Calculated results with some random noise added

Task: estimate the approximate HSE06 result for a complex of a single Si atom replacing Zr and the Cl_O substitutional defect at nearest-neighbour separation in baddeleyite (ZrO2) (remark: some electrons of Si_Zr(-2) may be the host's own).
Answer: binding energy (positive if they attract) (Fermi level at the conduction band's bottom) 0.93 eV